Read every value below as a machine-learned estimate of what the stated method would give, not as a calculation or measurement. Some random noise has been added.

The estimated r²SCAN prediction for the best-site segregation energy (interface minus semiconductor interior) of the bismuth-on-Si substitution in the interfacial region of a-Ta0.8B0.2O2.3/Si3Ge (001) (remark: an idealized interface; a learned potential made the glass) is about -0.53 eV.
Here the binding energy (positive if they attract) (between neutral defects) for the indium-niobium pair (In_{Hf}–Nb_{i}) in o-HfO2 (Pca21) is given by estimated HSE as 5.1 eV.
Applied to boron at an interstitial site where V5Si3 (relaxed from COD 1539602) meets SiGe (110) (remark: an idealized interface), estimated r²SCAN gives the segregation energy (dopant energy at the best interface site minus that inside the semiconductor) as -3.32 eV.
The binding energy (positive if they attract) (between neutral defects) obtained with estimated HSE for an interstitial H atom complexed with an interstitial Nb atom (H_i–Nb_i) in aluminium nitride is 2.28 eV.
When the (V_Si + C_Si) complex in zinc blende SiGe (modeled as an ordered alloy) is treated with estimated HSE, the binding energy of the complex (neutral pair from neutral constituents, energy released on pairing) is -0.1 eV.
The entry for a vacant site bordered by one Bi and two Ga in substitutional positions in silicon (Si) records the estimated HSE total complex binding energy (summed formation energies of the neutral constituents minus that of the neutral cluster) as 5.27 eV.
Within estimated r²SCAN, the relaxed film-substrate work of separation for Au (111)/LiTaO3 (10-10) (lithium niobate type) with 4.3 atoms/nm² of sulfur between film and substrate (remark: not checked against measurements) comes to 0.1 J m⁻².
The association energy for neutral defects (isolated defects minus complex) obtained with estimated HSE for the Si-Cl pair (SiGe–ClO) in tetragonal GeO$_{2}$ is 0.82 eV.
Estimated r²SCAN | Ta2C (0001) (anti-CdI2 type) covered first with a sheet density of 1.1e15 hydrogen atoms per cm² and then with Nb (110) (remark: not checked against measurements) | relaxed separation energy per unit area | about 4.0 J m⁻²
For interstitial scandium at the interface that Si (001) forms with a-TaYO4 (remark: an idealized interface; a learned potential made the glass), the estimated r²SCAN interfacial segregation energy is -2.7 eV.
Turning to a Te-for-Sb substitution complexed with a Bi-for-Sb substitution in GaSb, the estimated HSE binding energy Eb for neutral defects (energy cost of separating the pair) amounts to 0.63 eV.
Next is the CoAl (110)/TaN (11-20) (ε-TaN structure) junction incorporating 6.4 atoms of fluorine per square nanometre (remark: this method has passed no lab check, and failed one on pairs that react), where estimated r2SCAN+rVV10 puts the work of adhesion (energy per area to part the interface into relaxed surfaces, leaving the impurity where the energy is lower) at 0.6 J m⁻².
The short answer is that the estimated r²SCAN relaxed adhesion energy (work per area to split the interface, minimized over which surface keeps the impurity) for Al3Sc (111) bonded to TiSi (001) (FeB type) with carbon at 0.95 monolayer coverage in between (remark: not checked against measurements) is about 1.9 J m⁻².
At the estimated HSE level, the total binding energy (energy released on assembling the neutral cluster from isolated neutral defects) for the S3BeV complex in elemental silicon-I is 10.2 eV.
Property: best-site segregation energy; system: the Pt2Si/SiGe (110) interface with the Te_Si substitutional defect (remark: an idealized interface); estimated r²SCAN value: -1.65 eV.
